Output of a DFT surrogate for known or invented materials.

ML-r2SCAN shifted to the HSE06 gap run on Pb3ZrF10 (Cmcm) finished: refractive index at 589 nm = 1.79
ML-r2SCAN+rVV10 shifted to the HSE06 gap run on C8H14O2Co2 (P-1) finished: refractive index at 589 nm = 1.80
ML-r2SCAN+rVV10 shifted to the HSE06 gap run on C18H16Br2N4Pd (P-1) finished: refractive index at 589 nm = 1.97
ML-r2SCAN+rVV10 shifted to the HSE06 gap run on CaHCl2 (C2/m, #12) finished: refractive index at 589 nm = 1.65
ML-r2SCAN shifted to the HSE06 gap run on ReTe4As6Se7 (F-43m, #216) finished: refractive index at 589 nm = 5.26
ML-r2SCAN shifted to the HSE06 gap run on KLaScNbO6 (C2/m, #12) finished: refractive index at 589 nm = 2.10
an ML model of an independent-particle absorption spectrum (r2SCAN+rVV10, shifted to HSE06's gap) run on Li2Ba4Ca7Si4S14 (P-3m1) finished: refractive index at 589 nm = 2.55
ML-r2SCAN shifted to the HSE06 gap run on Ag2SrTa2O7 (I4/mmm, #139) finished: refractive index at 589 nm = 2.21
ML-r2SCAN shifted to the HSE06 gap run on Cu2Mg(PO4)2 (C2, #5) finished: refractive index at 589 nm = 1.76
ML-r2SCAN+rVV10 shifted to the HSE06 gap run on Si14H14B2CuN2O8Re4 (P-1, #2) finished: refractive index at 589 nm = 2.45
ML-r2SCAN+rVV10 shifted to the HSE06 gap run on BaSr3Ca6As6 (P-1, #2) finished: refractive index at 589 nm = 3.25
ML-r2SCAN+rVV10 shifted to the HSE06 gap run on N17H18O4 (Cc, #9) finished: refractive index at 589 nm = 1.69
ML-r2SCAN+rVV10 shifted to the HSE06 gap run on Rb2Nd4Pu2Cu2Te7Se5 (P-1) finished: refractive index at 589 nm = 2.84
ML-r2SCAN+rVV10 shifted to the HSE06 gap run on C14I12ClCo5 (P-1, #2) finished: refractive index at 589 nm = 2.60
ML-r2SCAN shifted to the HSE06 gap + SOC run on K4PrTl2F9 (Pnma, #62) finished: refractive index at 589 nm = 1.63
ML-r2SCAN+U shifted to the HSE06 gap run on LuGaTeO6 (P-31m) finished: refractive index at 589 nm = 1.90
ML-r2SCAN+rVV10 shifted to the HSE06 gap run on Si21H15NS2 (P-1, #2) finished: refractive index at 589 nm = 2.88
ML-r2SCAN+rVV10 shifted to the HSE06 gap run on Na2AcYGe2Te8 (C2/c) finished: refractive index at 589 nm = 3.42
ML-r2SCAN shifted to the HSE06 gap run on Sr22NbSi8N27 (P4122) finished: refractive index at 589 nm = 2.33
ML-r2SCAN shifted to the HSE06 gap run on Rb3SrPu2O9 (Cmcm) finished: refractive index at 589 nm = 2.26
ML-r2SCAN shifted to the HSE06 gap run on BMoS4Br (C2/m, #12) finished: refractive index at 589 nm = 2.97
ML-r2SCAN+rVV10 shifted to the HSE06 gap run on Rb2Li2HfSe4 (P4_2/mcm, #132) finished: refractive index at 589 nm = 2.15
ML-r2SCAN+rVV10 shifted to the HSE06 gap run on Cs2LaScTe4 (P2/m) finished: refractive index at 589 nm = 2.91
ML-r2SCAN+rVV10 shifted to the HSE06 gap run on C4H4Te2N2O6 (Pbca, #61) finished: refractive index at 589 nm = 1.99
ML-r2SCAN shifted to the HSE06 gap run on NaCdAs (Cmce, #64) finished: refractive index at 589 nm = 3.64
ML-r2SCAN shifted to the HSE06 gap + SOC run on Sr6Dy2HoAl3Se15 (C2/m) finished: refractive index at 589 nm = 2.52
ML-r2SCAN+rVV10 shifted to the HSE06 gap run on Li2PuSnBr8 (P-1) finished: refractive index at 589 nm = 1.92
ML-r2SCAN+rVV10 shifted to the HSE06 gap run on C13H13BrCuN2O2 (P-1, #2) finished: refractive index at 589 nm = 1.88
ML-r2SCAN shifted to the HSE06 gap run on Zn3As2O8 (C2/c) finished: refractive index at 589 nm = 1.75
ML-r2SCAN+U shifted to the HSE06 gap run on Sr3TiW2O9 (C2, #5) finished: refractive index at 589 nm = 2.25
ML-r2SCAN shifted to the HSE06 gap run on Li5AgF8 (R-3m, #166) finished: refractive index at 589 nm = 1.68
ML-r2SCAN shifted to the HSE06 gap run on K2YNb5O15 (P4/mbm) finished: refractive index at 589 nm = 2.30